Estimates from a network trained on simulations for materials that may not exist:

crystal	symmetry	case	theory	remark	result
amorphous As10Ge9Sb3Te78	-	-	ML-r2SCAN+D3	a learned potential made the glass	formation energy 0.10 eV per atom
Hf3YP4	P3m1	-	ML-r²SCAN	-	incompressibility 131 GPa
GaInSe3S2	P1	pair of In_Ga and Ga_In antisite defects, charge: 0	ML-r2SCAN+rVV10	-	swap energy ΔE_swap for two nearby atoms 0.12 eV
indium tin magnesium oxide glass (In0.56Sn0.32Mg0.12O1.6)	-	-	ML-r2SCAN+rVV10	a learned potential made the glass	formation energy -1.88 eV per atom